Approximate values from a learned model for known or invented materials (not calculations):

We ran ML-r2SCAN+rVV10 on Ba4BiAs2 [I-42d] and found that its plasma energy is 1.46 eV.
When Cs₃KO₄Sn [P1̄] is calculated with ML-r2SCAN meta-GGA (remark: without LO-TO splitting), the highest Γ-point phonon frequency is 618 1/cm.
We ran ML-r2SCAN with HSE06 band edges on a native O interstitial (Oᵢ) in ordered Sn₀.₅Si₀.₅O₂ [F4̄3m] (remark: further charges may be stable) and found that its (+1/0) defect level above the top of the valence band is 1.17 eV.
When an isolated Si solute atom in aluminium (Al) [P6₃/mmc] is calculated with ML-r2SCAN meta-GGA, the heat of solution ΔH_sol from the pure element is 0.67 eV.
When Ag hopping between interstitial positions in AISe (AgInSe₂) [I4̄2d] (ion charge: 1, path: the easiest) is calculated with ML-r2SCAN on a learned potential's paths, the migration energy is 0.06 eV.
When the (1 1 0) surface plane of ordered Mg₀.₇₅Zn₀.₂₅Te [P4̄3m] is calculated with an ML model of the study of adsorption in HSE06 (starting from r2SCAN's structures), the CO adsorption energy (HSE06) is -0.50 eV.
When a GaN channel with an a-Zr₀.₈Y₀.₂O₁.₃₈N₀.₃₅ dielectric is calculated with ML-r2SCAN with hybrid band edges (remark: a learned potential made the glass; this method failed a lab check), the electron barrier height is 0.93 eV.
We ran ML-r2SCAN+rVV10 on 2L-Ti₂PTe₂ (remark: this method failed a lab check) and found that its interfacial work of separation is 0.371 J m⁻².
We ran ML-r2SCAN+rVV10 on BaMg2P2 [Fddd] (at 300 K) and found that its lattice thermal conductivity κ_pure of isotopically pure material is 3.4 W m⁻¹ K⁻¹.
When Fm-3m CaTe(100) on Pm-3m TlCl(110) is calculated with ML-r2SCAN+rVV10 with HSE06 band edges, the band offset VBM(film) − VBM(substrate) is 1.63 eV.
We ran ML-HSE06 with spin–orbit coupling on the interface of Al₀.₃₁₂₅In₀.₆₈₇₅As with In₀.₂₅Ga₀.₇₅P₀.₃₇₅Sb₀.₆₂₅, coherently strained to (110)-oriented InAs₀.₄₃₇₅P₀.₅₆₂₅ (remark: this method failed a lab check) and found that its band offset VBM(first layer) − VBM(second layer) is -0.55 eV.
When a neutral Fe vacancy defect (Vac_Fe) in Fe₃MnZn₂ [R3̄m] (Fe-rich) is calculated with ML-r2SCAN meta-GGA, the E_form is 1.19 eV.